Compound & Symmetry & Case & Theory & Remark & Result \\
\hline
I41/amd YVO4(100) on Pmn21 Ag3PSe4(010) & - & - & ML-r2SCAN+rVV10 with HSE06 band edges & - & VBO (YVO4 relative to Ag3PSe4) -2.89 eV \\
rhombohedral W2Mo3B12 & #166 & - & ML-r2SCAN & - & predicted E_gap 0.00 eV \\
a-Si–C–N (30 at.% Si, 42 at.% C and 28 at.% N, ρ = 3.157 g/cm³) & - & - & ML-r2SCAN+rVV10 & a learned potential made the glass & formation energy per atom (E_form) -0.18 eV/atom \\
orthorhombic perovskite-type NaTaO3 (001)–Al3Sc (111) interface & - & - & ML-r2SCAN+rVV10 with HSE06 band edges & - & n-type SBH -0.04 eV \\
In0.125Ga0.875As0.625Sb0.375/Mg0.5Hg0.5Se heterostructure, coherently strained to (001)-oriented InP & - & - & ML-HSE06 + spin-orbit coupling & this method failed a lab check & CBO (Hg0.5Mg0.5Se relative to In0.125Ga0.875As0.625Sb0.375) -0.36 eV \\
Bi2O2(SeO3) & Aem2 & C on Bi's site, in the growth that favours it most & ML-r2SCAN+rVV10 with HSE06 band edges & further charges may be stable & formation energy (EF = Eg/2) 2.31 eV \\
a-Si-C-H-N (30 at.% C, 24 at.% H and 15 at.% N, balance Si, ρ = 2.510 g/cm³) & - & - & ML-r2SCAN & a learned potential made the glass & static dielectric constant 8.1 \\
hexagonal technetium & #194 & dilute Ti solute & ML-r2SCAN & - & heat of solution ΔH_sol from the pure element -0.73 eV \\
Si (110) covered by PbClF (001), fit 3 & - & - & ML-r2SCAN+rVV10 & this method failed a lab check & work of separation 0.51 J m-2 \\
a-SiO2/(Sc,Ge)Ox/a-HfO2 (Sc:Ge = 50:50 in the interlayer) & - & - & ML-r2SCAN & a learned potential made the glass; this method failed a lab check; the HfO2 is largely crystalline & ΔVth -0.084 V \\
a-Si0.6Al0.28Sr0.12O1.74 & - & - & an ML model of a learned potential & - & ρ_mass 2.63 g/cm³ \\
triclinic TaMgYSrO6 & #2 & - & ML-PBE0 & - & formation energy -3.24 eV/atom \\
rhombohedral Y3TlNa4O8 & #166 & - & ML-r2SCAN+rVV10 & without LO-TO splitting & highest Γ-point phonon frequency 513 cm^-1 \\
tetragonal TlHBr2 (110) surface & #140 & - & ML-r2SCAN & - & surface energy per unit area 0.10 J m-2 \\
monoclinic Ti2ZrC2 & #12 & - & ML-r2SCAN & - & shear modulus 120 GPa \\
monoclinic MgSO4·H2O & #15 & Mg-site Sc & ML-HSE06 & further charges may be stable & (+/0) level relative to the valence band maximum 5.88 eV \\
rhombohedral Ru3CoSr2 & #166 & - & ML-r2SCAN+rVV10 & - & shear modulus 29.9 GPa \\
hexagonal CdZn2SSe2 (11-20) surface & #186 & - & ML-r2SCAN+rVV10 & - & surface energy per unit area 0.48 J m-2 \\
monoclinic BiAu2BaAs & #11 & - & ML-r2SCAN+rVV10 & - & bulk modulus K 69 GPa \\
monoclinic TaMnAcO5 & #15 & - & ML-HSE06 & - & high-frequency dielectric constant 4.00 \\
a-SiO2/(B,Sc)Ox/a-HfO2 (B:Sc = 50:50 in the interlayer) & - & - & ML-r2SCAN & a learned potential made the glass; this method failed a lab check; the HfO2 is largely crystalline & ΔVth -0.173 V \\
Ag3GeS4 & I-42m & - & ML-r2SCAN+rVV10 & - & shear modulus 11.9 GPa \\
TiAl3 on an InAlP2 (001) substrate & - & - & ML-r2SCAN & - & interfacial energy 0.71 J m-2 \\
orthorhombic WBiIn2Y2O9 & #65 & - & ML-HSE06 & - & predicted E_gap 0.85 eV \\
a-SiMgOxNy (Si:Mg = 88:12, O:N = 17:83) & - & - & ML-r2SCAN+rVV10 & a learned potential made the glass & mass density ρm 2.95 g/cm³ \\
rhombohedral InAl2Se2Cl19 & #148 & - & ML-r2SCAN+rVV10 & - & predicted E_gap 2.04 eV \\
Ga0.5625In0.4375P/GaP0.25As0.75 heterostructure, coherently strained to (001)-oriented In0.875Ga0.125P & - & - & ML-HSE06 + spin-orbit coupling & this method failed a lab check & CBO (GaAs0.75P0.25 relative to In0.4375Ga0.5625P) -0.14 eV \\
hexagonal carbon & #194 & dilute Ag solute & ML-r2SCAN+rVV10 & - & heat of solution ΔH_sol from the pure element 7.61 eV \\
P3121 Se(10-10) on Cm ScAl3N4(010) [wurtzite (11-20)] & - & - & ML-r2SCAN+rVV10 & this method failed a lab check & work of separation 0.73 J m-2 \\
orthorhombic PScIn & #62 & In and Sc on each other's sites, charge: 0 & ML-r2SCAN & - & formation energy of a pair of neighbouring anti-site defects 1.88 eV \\
LaRh deposited on a-SiO2 & - & - & ML-r2SCAN & a learned potential made the glass; this method failed a lab check & effective workfunction Φ_eff 3.09 eV \\
a-Hf0.93Si0.04Zr0.03O2 & - & - & ML-r2SCAN+rVV10 & a learned potential made the glass & mass density ρm 9.13 g/cm³ \\